Ir (Fm3̄m, cubic), dilute Bi impurity; ML-r2SCAN; ΔH_sol (elemental solute reference): 2.98 eV
NbCr4Ni (F-43m); ML-r2SCAN; ωp: 3.56 eV
Ir(111) on ZrN(001) (rock salt structure); ML-r2SCAN+rVV10 (remark: this method failed a lab check); ideal work of separation: 3.91 J m-2
SnGa₂CeCl₈ (Pmmm, orthorhombic); ML-r2SCAN+rVV10; electron effective mass: 32 m₀
MgNiO2 (Pbcn); ML-HSEsol; static dielectric constant ε0: 10.4
Tb(0001) (P6₃/mmc)/NdGaO₃(100) (Pnma) interface; ML-r2SCAN+rVV10 with HSE06 band edges (remark: this method failed a lab check; 4f levels left out); Schottky barrier Φn: 1.27 eV
a-BaAl (atomic ratio Ba:Al = 64:36); ML-r2SCAN (remark: a learned potential made the glass); mass per unit volume: 4.09 g/cm3
MgInSiN₃ (P2₁, monoclinic); ML-r2SCAN; enthalpy of formation: -0.93 eV/atom
Hg₂MgPtO₆ (Fm3̄m, cubic); ML-HSE06; estimated electronic band gap: 0.00 eV
film of largely disordered Al₃Cu on amorphous HfSiO₄; ML-r2SCAN (remark: a learned potential made the glass; this method failed a lab check); effective work function of the metal on the dielectric: 3.89 eV
Cs₂NaSbCl₆ (Fm3̄m, cubic), (100) slab; ML-r2SCAN; ionization energy: 5.48 eV
two-layer Bi₂TeSe₂; ML-r2SCAN+rVV10 (remark: this method failed a lab check); W_sep: 0.291 J m-2
non-crystalline GeSiTeSe (atomic ratio Ge:Si:Te:Se = 22:7:13:58); ML-HSE06 (remark: a learned potential made the glass); estimated E_gap (excl. tail states): 2.10 eV
ZnBeSe2 (P-4m2); ML-r2SCAN; static dielectric constant ε0: 8.6
non-crystalline Hf–Y–Ti–O (15.4 at.% Hf, 10.2 at.% Y, 9.5 at.% Ti and 65 at.% O); ML-r2SCAN (remark: a learned potential made the glass); static relative permittivity: 21.4
Cu₂ZnSnO₃S (Cm, monoclinic); ML-r2SCAN (remark: without LO-TO splitting); maximum zone-center phonon frequency (no LO-TO splitting): 592 cm⁻¹
Fe3Ge5Se7 (P4/nbm); ML-r2SCAN; shear modulus: 32.1 GPa
GaSb/InP₀.₅₆₂₅As₀.₄₃₇₅, (110) orientation, at the in-plane lattice constant of InAs; ML-HSE06 + SOC (remark: this method failed a lab check); valence band offset (GaSb relative to InAs₀.₄₃₇₅P₀.₅₆₂₅): 0.78 eV
ScNiGa₄ (Cmcm, orthorhombic); ML-r2SCAN; estimated electronic band gap: 0.00 eV
Mg₃V₂O₈ (R3̄m, rhombohedral), Tl substituting for Mg, under the most favorable growth conditions for the defect; ML-r2SCAN with HSE06 band edges (remark: further charges may be stable); defect formation enthalpy with the Fermi energy at midgap: 1.02 eV
V(110) on SiO2(100) (rutile structure); ML-r2SCAN+rVV10 (remark: this method failed a lab check); ideal work of separation: 1.43 J m-2
RhIn/c-BN(001) metal-semiconductor junction; ML-r2SCAN with HSE06 band edges (remark: this method failed a lab check); Schottky barrier Φn: 3.52 eV
Ca3Ge5PdPb3O16 (P-1); ML-r2SCAN; electron effective mass: 3.3 m₀
non-crystalline Mg–Al–Ti–Si–O (27.6 at.% Mg, 7.9 at.% Al, 4.4 at.% Ti, 3.9 at.% Si and 56.1 at.% O); ML-r2SCAN (remark: a learned potential made the glass); E_form: -2.96 eV/atom
VCr₃W₄O₁₆ (P1̄, triclinic), (001) slab, from the bulk band edges; ML-HSE06; ionization energy: 5.16 eV
Rh₅Bi₈ (C2/m, monoclinic), (100) slab; ML-RPBE; carbon adsorption energy calculated with the RPBE functional: 3.57 eV
Cr(O2)F4 (P-1), (302) surface, from the bulk band edges; ML-r2SCAN; ionization energy: 8.34 eV
MgF2 (I41/amd), F migration by the interstitial mechanism, charge: -1, path: the easiest; ML-r2SCAN on a learned potential's paths; activation barrier for hopping: 0.01 eV
non-crystalline Ta–Lu–Hf–O (15.7 at.% Ta, 8.3 at.% Lu, 8 at.% Hf and 67.9 at.% O); ML-r2SCAN+rVV10 (remark: a learned potential made the glass); E_form: -3.39 eV/atom
TaNbOs8 (C2); ML-r2SCAN; ωp: 4.89 eV
K3V4Mo27N41 (P21), N and Mo on each other's sites, charge: 0; ML-r2SCAN; formation energy of a pair of neighbouring anti-site defects: 5.43 eV
SiGe covered by amorphous Be₀.₅Zr₀.₅O₀.₉₁N₀.₃₉; ML-r2SCAN with hybrid band edges (remark: a learned potential made the glass; this method failed a lab check); conduction band offset (Be₀.₅Zr₀.₅O₀.₉₁N₀.₃₉ relative to SiGe): 1.39 eV